Estimates for ideal, clean interfaces

estimated r2SCAN+rVV10 gives a film of TaN(10-11) [P-62m] on Hf2S(0001) a W_sep of 4.59 J/m².
estimated r2SCAN+rVV10 predicts that Pm-3m Na3OCl(110) on Cc Cu2GeSe3(010) has a W_sep of 0.79 J/m².
estimated r2SCAN+rVV10 predicts that a film of BaNb7O9(001) on Ag2F(10-10) has a W_sep of 1.68 J/m².
estimated r2SCAN+rVV10 gives a film of InS(010) on InGaZnO4(11-20) a W_sep of 1.57 J/m².
estimated r2SCAN+rVV10 predicts that a film of trigonal SiO2(10-10) on Cr2O3(01-12) has a W_sep of 3.57 J/m².
estimated r2SCAN+rVV10 predicts that a film of Na(110) on NiS(02-21) has a W_sep of 1.77 J/m².
estimated r2SCAN+rVV10 predicts that a film of NbGa3(112) on Y3Ge5(010) has a W_sep of 1.93 J/m².
estimated r2SCAN+rVV10 predicts that a film of Au(111) on Zr2InN(0001) has a W_sep of 3.77 J/m².
estimated r2SCAN+rVV10 predicts that a film of Nb2AlC(0001) on WO3(001) (remark: this method failed a lab check: work of separation) has a W_sep of 2.87 J/m².
estimated r2SCAN+rVV10 predicts that a film of Rb2Se3(010) on RbAgO(110) has a W_sep of 0.36 J/m².
estimated r2SCAN+rVV10 gives Pm-3m MgAu(100) on Fm-3m LiCl(100) (remark: this method failed a lab check: work of separation) a W_sep of 0.38 J/m².
estimated r2SCAN+rVV10 gives Fm-3m HoTe(100) on P63mc GaN(10-10) (remark: this method failed a lab check: work of separation) a W_sep of 1.37 J/m².
estimated r2SCAN+rVV10 predicts that P63/mmc Hf2S(10-10) on F-43m ZnS(111)A (remark: this method failed a lab check: work of separation) has a W_sep of 1.6 J/m².
estimated r2SCAN+rVV10 gives a film of Ta3AlC2(0001) on TaRu(110) a W_sep of 5.44 J/m².
estimated r2SCAN+rVV10 gives a film of LiPd(10-11) on NiSi(001) a W_sep of 2.85 J/m².
estimated r2SCAN+rVV10 predicts that a film of Li2O(111) on CuBS2(110) has a W_sep of 0.32 J/m².
estimated r2SCAN+rVV10 gives a film of PtTe(0001) on TiSe(10-10) a W_sep of 0.48 J/m².
estimated r2SCAN+rVV10 gives a film of BaZnF4(010) on Mg2GeO4(110) a W_sep of 1.07 J/m².
estimated r2SCAN+rVV10 gives a film of Ni3N(0001) on ZnSe(111)B (remark: this method failed a lab check: work of separation) a W_sep of 2.07 J/m².
estimated r2SCAN+rVV10 predicts that a film of Ru(0001) on Bi2Ir2O7(100) has a W_sep of 1.96 J/m².
estimated r2SCAN+rVV10 predicts that P-62m TaN(10-11) on Fm-3m HfC(100) has a W_sep of 2.18 J/m².
estimated r2SCAN+rVV10 predicts that a film of Ca(110) on LiGa(111) has a W_sep of 1.28 J/m².
estimated r2SCAN+rVV10 gives a film of TaSe3(10-1) on BaSiF6(11-20) (remark: this method failed a lab check: work of separation) a W_sep of 0.18 J/m².
estimated r2SCAN+rVV10 predicts that a film of Ir(111) on Cu(100) has a W_sep of 4.18 J/m².